Estimated by a model fitted to DFT

According to surrogate HSE06, the first-neighbour pair formed by F substituting for O and C occupying one Y site in bixbyite Y2O3 has a binding energy (positive if they attract) (C_Y(-3) + F_O(0) → C_Y–F_O(-3)) of 2.01 eV.
At the ML-predicted HSE06 level, a complex of Sb on the Si site and a Cr atom at an interstitial site in zinc-blende SiGe [F-43m] (an ordered alloy) shows a binding energy (positive if they attract) (between neutral defects) of 0.22 eV.